# Estimates from a network trained on simulations for possibly hypothetical materials (not simulated directly)

ML-DFT-HSE06 run on Cd₄Zn₂Mg₂Lu₂Se₁₁ (No. 156) finished: electronic permittivity = 5.73
ML-DFT-r2SCAN run on GaFeCu₂S₄ (No. 121), (101) face finished: ionization energy = 5.70 eV